Estimated by a model fitted to DFT

Compound  Method  Remark  Result
SrTe(100) deposited on BaCl2(100)  ML-estimated r²SCAN+rVV10  -  ideal work of separation (W_sep) 0.62 J m⁻²
Ag3PO4(110) deposited on UO3(110)  ML-estimated r²SCAN+rVV10  -  ideal work of separation (W_sep) 0.82 J m⁻²
Pnma SrY2O4(100) on R-3m RbLuS2(0001)  ML-estimated r²SCAN+rVV10  -  ideal work of separation (W_sep) 0.81 J m⁻²
NbRu(111) deposited on In(001)  ML-estimated r²SCAN+rVV10  -  ideal work of separation (W_sep) 3.13 J m⁻²
Ce(111) on top of WSi2(001) (molybdenum disilicide structure)  ML-estimated r²SCAN+rVV10  this method has passed no lab check, and failed one on pairs that react  separation work 3.35 J m⁻²
TiAl(101) deposited on Ni(110)  ML-estimated r²SCAN+rVV10  -  ideal work of separation (W_sep) 4.94 J m⁻²
RhTe(10-10) deposited on LaGaO3(001)  ML-estimated r²SCAN+rVV10  this method failed a lab check: work of separation  ideal work of separation (W_sep) 0.43 J m⁻²
P-62m Pt2Ge(10-10) on I4/mcm Mo5Si3(100)  ML-estimated r²SCAN+rVV10  -  ideal work of separation (W_sep) 4.39 J m⁻²
RbTmS2(0001) deposited on Si(110)  ML-estimated r²SCAN+rVV10  -  ideal work of separation (W_sep) 0.29 J m⁻²
InP(110) deposited on KInTe2(110)  ML-estimated r²SCAN+rVV10  -  ideal work of separation (W_sep) 0.85 J m⁻²
Ca(111) on IrO2(101) (rutile structure)  ML-estimated r²SCAN+rVV10  this method has passed no lab check, and failed one on pairs that react  separation work 3.94 J m⁻²
PrMg(111) deposited on ScPt3(111)  ML-estimated r²SCAN+rVV10  -  ideal work of separation (W_sep) 3.32 J m⁻²
Tm(0001) deposited on BaAg2(121)  ML-estimated r²SCAN+rVV10  -  ideal work of separation (W_sep) 1.8 J m⁻²
Cmcm Pd3S(001) on P3121 Se(10-10)  ML-estimated r²SCAN+rVV10  this method failed a lab check: work of separation  ideal work of separation (W_sep) 1.53 J m⁻²
Fm-3m PtIn2(111) on F-43m AlAs(110)  ML-estimated r²SCAN+rVV10  this method failed a lab check: work of separation  ideal work of separation (W_sep) 0.97 J m⁻²
Pmmn Ag3Sn(100) on Pnma SrY2O4(100)  ML-estimated r²SCAN+rVV10  this method failed a lab check: work of separation  ideal work of separation (W_sep) 0.73 J m⁻²